Surrogate-model predictions

crystal	space group	system	functional	remark	result
polar orthorhombic HfO2	-	Br(O) diffusing via V(O) in charge state +1	estimated r2SCAN	-	hopping barrier for long-range diffusion 2.87 eV
tetragonal GeO2	-	Ta_Ge-Ge_i pair	surrogate HSE06	shallow levels aren't counted	transition level below conduction band (+3/+1) 0.71 eV
wurtzite AlN	-	nearest-neighbor pair of Mn replacing an Al atom and substitutional Ge on the Al sublattice	estimated HSE06	shallow levels aren't counted	transition level above valence band (+1/0) 1.75 eV
InGaAs2	P-4m2	Li migration by the interstitial mechanism, ordered zinc-blende, charge +1	ML-HSE06	-	migration energy 0.47 eV
zinc-blende GaP	-	complex of a K atom occupying a Ga site and an extra, interstitial H atom	ML-estimated HSE06	shallow levels aren't counted	ε(+1/0) referenced to the valence band edge 0.3 eV
monoclinic ZrO2	-	one Sn atom in place of a host Zr atom directly beside Al occupying one Zr site	surrogate HSE06	-	binding energy for Al_Zr(-1) + Sn_Zr(-2) → Al_Zr–Sn_Zr(-3) 0.13 eV
SnO	P4/nmm	migration of interstitial K, tetragonal, charge +1	estimated HSE06	-	energy barrier for diffusion (excluding formation) 0.49 eV
wurtzite GaN	-	single Fe atom replacing Ga next to the Mn interstitial	surrogate HSE06	-	binding energy (Fermi level at the conduction band's bottom) 0.88 eV
Ge	-	Ru on interstitial sites carrying total charge 0, diamond-cubic	surrogate r2SCAN	-	long-range migration barrier 0.74 eV
cuprite Cu2O	-	F-on-O substitution adjacent to one Nb atom in place of a host Cu atom	ML-predicted HSE06	-	binding energy (positive if they attract) (F_O(-1) + Nb_Cu(+1) → F_O–Nb_Cu(0)) 0.97 eV
hafnon (HfSiO4)	-	Nb on Si's site next to Zn on Si's site	ML-predicted HSE06	-	binding energy (positive if they attract) (Nb_Si(+1) + Zn_Si(-1) → Nb_Si–Zn_Si(0)) 0.59 eV
zinc-blende ZnSe	-	vacancy-assisted Ta on Zn sites (with V_Zn) carrying total charge -1	ML-estimated r2SCAN	-	diffusion barrier 1.67 eV
α-CaF2	-	Zn on Ca's site next to interstitial H	ML-predicted HSE06	-	binding energy associated with Zn_Ca(-2) + H_i(-1) → Zn_Ca–H_i(-3) -0.42 eV
bulk hexagonal BN	-	one F atom in place of a host N atom as a nearest neighbour of Si occupying one B site	ML-HSE06	-	binding energy of the complex formed via F_N(0) + Si_B(-1) → F_N–Si_B(-1) 2.61 eV
antiferrodistortive SrTiO3	-	In at a Sr site beside Al replacing a Ti atom	estimated HSE06	shallow levels aren't counted	(+2/0) level measured from the valence band maximum 0.41 eV
beta-Si3N4	P63/m	nearest-neighbour configuration of Sn substituting for Si and a single C atom replacing N	ML-estimated HSE06	-	energy lowering upon pairing, C_N(+1) + Sn_Si(0) → C_N–Sn_Si(+1) 0.32 eV